Machine-learning estimates, not calculations

Q: What does surrogate HSE06 give for Al on Si's site next to interstitial N in diamond cubic Si (space group Fd-3m)?
A: The binding energy of the complex (positive = bound) for neutral pair from neutral constituents is 1.64 eV.

Task: estimate the surrogate HSE06 result for Sr_In-Sn_Ga in IGZO (space group P2/m, no. 10) (ordered alloy structure).
Answer: binding energy of the complex (positive = bound) for Sn_Ga^+ + Sr_In^- ⇌ (Sn_Ga-Sr_In)^0 0.3 eV

Task: estimate the estimated HSE06 result for P_Zn-Cl_O in zinc(II) oxide.
Answer: binding energy of the complex (positive = bound) for Cl_O^+ + P_Zn^+ ⇌ (Cl_O-P_Zn)^2+ -0.47 eV

Task: estimate the ML-estimated HSE06 result for F on N's site next to interstitial C in BN (space group F-43m).
Answer: binding energy of the complex (positive = bound) for F_N^0 + C_i^0 ⇌ (F_N-C_i)^0 5.05 eV